Estimated by a model fitted to DFT

Task: estimate the surrogate r2SCAN+rVV10 result for P-3m1 PtSe2(0001) on F-43m ZnSe(110) (remark: this method failed a lab check: work of separation).
Answer: interface separation energy 0.27 J/m²